Estimates for ideal, clean interfaces

We ran ML-predicted r²SCAN+rVV10 on Hf(0001)/PdHg(110) and found that its work of separation is 3.6 J m-2.
When Fm-3m TiC(100) on R32 Ni3Se2(10-11) is calculated with ML-predicted r²SCAN+rVV10, the work of separation is 1.4 J m-2.
We ran ML-predicted r²SCAN+rVV10 on Pna21 LiB3O5(100) on P2/c InTaO4(010) and found that its work of separation is 1 J m-2.
We ran ML-predicted r²SCAN+rVV10 on hexagonal C(0001)/TiAlN$_2$(001) [rock salt (100)] and found that its work of separation is 0.7 J m-2.
When Cu$_3$AsS$_4$(110)/SnO$_2$(100) is calculated with ML-predicted r²SCAN+rVV10, the work of separation is 0.4 J m-2.
We ran ML-predicted r²SCAN+rVV10 on Y$_2$Ge$_2$O$_7$(001)/Na$_2$HgO$_2$(001) and found that its work of separation is 0.9 J m-2.
When Rh$_2$O$_3$(010)/Gd$_3$NbO$_7$(100) is calculated with ML-predicted r²SCAN+rVV10, the work of separation is 2 J m-2.
We ran ML-predicted r²SCAN+rVV10 on Fddd Sc2Se3(001) on Pbam Bi2Al4O9(010) and found that its work of separation is 0.4 J m-2.